Output of a DFT surrogate for possibly hypothetical materials:

[ML-r²SCAN+rVV10] Bi5Hg6Sn3Ga2P3 (space group Pmmm, No. 47): bulk modulus = 46 GPa
[ML-r²SCAN+rVV10] Cd4CaSe5 (space group P-1, No. 2): bulk modulus = 50 GPa
[ML-r²SCAN+U] W3Ni2Ag2O12 (space group P212121, No. 19): bulk modulus = 109 GPa
[ML-r2SCAN] MoSi2ORe2 (space group P4/mmm): bulk modulus = 277 GPa
[ML-r2SCAN] Rh7Ni16Zr6 (space group Fm-3m, No. 225): bulk modulus = 206 GPa
[ML-r2SCAN] PbSnP2O8 (space group P21/c, No. 14): bulk modulus = 62 GPa
[ML-r2SCAN] TaHO2 (space group R3m, No. 160): bulk modulus = 107 GPa
[ML-r2SCAN] Pt3TaMg2Sb3 (space group Cc, No. 9): bulk modulus = 124 GPa
[ML-r²SCAN+rVV10] PdSnY4Li4Se4S2 (space group R-3m, No. 166): bulk modulus = 61 GPa
[ML-r2SCAN] Sr2NH (space group Fd-3m, No. 227): bulk modulus = 48 GPa
[ML-r²SCAN+rVV10] Y4SbP2 (space group Cmcm, No. 63): bulk modulus = 79 GPa
[ML-r2SCAN] ZrCoRh2 (space group Fm-3m, No. 225): bulk modulus = 197 GPa
[ML-r²SCAN+rVV10] Au2Ca3Sb (space group P-3m1, No. 164): bulk modulus = 52 GPa
[ML-r²SCAN+rVV10] ordered Sr0.5Ca0.5S (space group I41/amd, No. 141): bulk modulus = 57 GPa
[ML-r2SCAN] CoTh2C2 (space group Fmmm, No. 69): bulk modulus = 136 GPa
[ML-r2SCAN] Sr3Mg12Si4Sn2 (space group P42/mnm, No. 136): bulk modulus = 48 GPa
[ML-r2SCAN] As2Te2O9 (space group R-3c, No. 167): bulk modulus = 103 GPa
[ML-r2SCAN] AgNaGe (space group Imma, No. 74): bulk modulus = 53 GPa
[ML-r2SCAN] AgPdMg4Ge2 (space group P-6m2, No. 187): bulk modulus = 74 GPa
[ML-PBEsol] Y4Si4Sn5 (space group Pm): bulk modulus = 73 GPa
[ML-r2SCAN] BaTh(PO4)2 (space group C2/c): bulk modulus = 76 GPa
[ML-r2SCAN] Ni2DyPbO6 (space group R3, No. 146): bulk modulus = 167 GPa
[ML-r2SCAN] ZnPo2O6 (space group P321, No. 150): bulk modulus = 131 GPa
[ML-r²SCAN+rVV10] GaCuNb (space group C2/c, No. 15): bulk modulus = 178 GPa